{"formula": "orthorhombic ZnCd₃Sn₂O₈", "sg": "Pnna", "xc": "ML-r2SCAN0", "static dielectric constant κ": 12.1}
{"formula": "tetragonal Ca₂MnCo₂O₇", "sg": "P4̄2₁m", "xc": "ML-r2SCAN+U and HSE06", "static dielectric constant κ": 14.2}
{"formula": "Ba3CrNp2O9", "sg": "P-3m1", "xc": "ML-r2SCAN", "static dielectric constant κ": 24.1}
{"formula": "triclinic Li₄Cu₂Ag₃Bi₃Te₉", "sg": "P1̄", "xc": "ML-r2SCAN", "static dielectric constant κ": 46.8}
{"formula": "triclinic BeSi₂O₅", "sg": "P1̄", "xc": "ML-r2SCAN", "static dielectric constant κ": 5.23}
{"formula": "Ac2CF2", "sg": "P-3m1", "xc": "ML-r2SCAN and HSE06", "static dielectric constant κ": 31.1}
{"formula": "orthorhombic Cu₂SO₄", "sg": "Fddd", "xc": "ML-r2SCAN", "static dielectric constant κ": 8.2}
{"formula": "orthorhombic Cs₅SiBiAs₂", "sg": "Pnma", "xc": "ML-r2SCAN+rVV10", "static dielectric constant κ": 11.3}
{"formula": "tetragonal MgMoPtS₃O₃", "sg": "P4/nmm", "xc": "ML-r2SCANh", "static dielectric constant κ": 14.6}
{"formula": "triclinic Pt₂Mo(AsO₄)₂", "sg": "P1̄", "xc": "ML-r2SCAN+U and HSE06", "static dielectric constant κ": 8.1}
{"formula": "monoclinic TiGe₃O₈", "sg": "P2₁/c", "xc": "ML-r2SCAN", "static dielectric constant κ": 23.9}
{"formula": "monoclinic NaAgZrTe₃", "sg": "P2₁/m", "xc": "ML-r2SCAN and r2SCAN+rVV10", "static dielectric constant κ": 22.9}
{"formula": "monoclinic ZrBi₄Te₃S₁₀", "sg": "C2/c", "xc": "ML-r2SCAN and r2SCAN+rVV10", "static dielectric constant κ": 44.0}
{"formula": "BaPbS2", "sg": "P-1", "xc": "ML-r2SCAN+rVV10", "static dielectric constant κ": 28.9}
{"formula": "Mg6Bi3Sb", "sg": "R-3", "xc": "ML-HSEsol", "static dielectric constant κ": 17.9}
{"formula": "monoclinic Mg₂Si₂Ag₄Se₇S", "sg": "P2₁/m", "xc": "ML-r2SCANh", "static dielectric constant κ": 9.5}
{"formula": "monoclinic InAl₂As₃", "sg": "Cc", "xc": "ML-r2SCAN", "static dielectric constant κ": 11.4}
{"formula": "orthorhombic K₃AlBi₂", "sg": "Ibam", "xc": "ML-r2SCAN", "static dielectric constant κ": 12.8}
{"formula": "monoclinic Ni(MnO)₂(AsO₄)₂", "sg": "C2/m", "xc": "ML-r2SCAN+U and HSE06", "static dielectric constant κ": 10.2}
{"formula": "Rb2KGaAs2", "sg": "Pm", "xc": "ML-r2SCAN and r2SCAN+rVV10", "static dielectric constant κ": 11.5}
{"formula": "Na4LiAgB2F12", "sg": "R3", "xc": "ML-r2SCAN", "static dielectric constant κ": 6.49}
{"formula": "PbVSi2O7", "sg": "C2", "xc": "ML-r2SCAN+U and HSE06", "static dielectric constant κ": 16.1}
{"formula": "monoclinic LiBeAlSi₃As₆", "sg": "P2₁", "xc": "ML-r2SCAN", "static dielectric constant κ": 11.3}
{"formula": "HgSe", "sg": "P1", "xc": "ML-HSEsol", "static dielectric constant κ": 19.0}
{"formula": "Y3InTe6", "sg": "Pc", "xc": "ML-r2SCAN", "static dielectric constant κ": 17.7}
{"formula": "rhombohedral InZnSe₃", "sg": "R3̄", "xc": "ML-r2SCAN", "static dielectric constant κ": 15.8}
{"formula": "triclinic Nd₂Ge₃O₉", "sg": "P1̄", "xc": "ML-r2SCAN", "static dielectric constant κ": 14.1}
{"formula": "orthorhombic Ba₂Hf₂Ga₄Ge₂Te₁₃S₆", "sg": "Ibca", "xc": "ML-r2SCANh", "static dielectric constant κ": 17.5}
{"formula": "tetragonal BaGe(PO₄)₂", "sg": "I4mm", "xc": "ML-r2SCAN", "static dielectric constant κ": 8.6}
{"formula": "triclinic CoBi₂S₂O₄F₁₂", "sg": "P1̄", "xc": "ML-r2SCAN+U+rVV10 and HSE06", "static dielectric constant κ": 7.6}
{"formula": "tetragonal CrSnZrO₆", "sg": "P4₂nm", "xc": "ML-r2SCAN+U and HSE06", "static dielectric constant κ": 34.1}
{"formula": "trigonal Mg₂Ga₂SeS₄", "sg": "P3̄m1", "xc": "ML-r2SCAN and r2SCAN+rVV10", "static dielectric constant κ": 9.5}